Estimated by a model fitted to DFT

Calculations on an YH₂(111) [Fm3̄m]/Sr₃GaN₃(0001) [P6₃/m] junction with ML-r2SCAN+rVV10 (remark: this method failed a lab check: work of separation) yield an interfacial work of separation of 1.29 J/m^2. With ML-r2SCAN+rVV10, we obtain for a HfW₂(100) [Fd3̄m]/Cu₆Sn₅(001) [C2/c] junction an interfacial work of separation of 3.78 J/m^2. With ML-r2SCAN+rVV10, we obtain for Ag(001) on top of TaC(001) (remark: this method has passed no lab check, and failed one on pairs that react) an interfacial work of separation of 1.66 J/m^2. With ML-r2SCAN+rVV10, we obtain for a KAs(001) [P2₁2₁2₁]/SnO₂(110) [P4₂/mnm] junction an interfacial work of separation of 1.03 J/m^2. With ML-r2SCAN+rVV10, we obtain for a PdHg(101) [P4/mmm]/Au(100) [Fm3̄m] junction an interfacial work of separation of 2.26 J/m^2. Calculations on Cmc21 Cs2S3(010) on Fm-3m NaCl(100) with ML-r2SCAN+rVV10 yield an interfacial work of separation of 0.22 J/m^2. With ML-r2SCAN+rVV10, we obtain for a CrB(010) [Cmcm]/Ir₄Si₅(001) [P2₁/m] junction an interfacial work of separation of 4.66 J/m^2. With ML-r2SCAN+rVV10, we obtain for a Cu₃Ge(001) [Pmmn]/RbHoS₂(101̄1) [R3̄m] junction (remark: this method failed a lab check: work of separation) an interfacial work of separation of 0.72 J/m^2.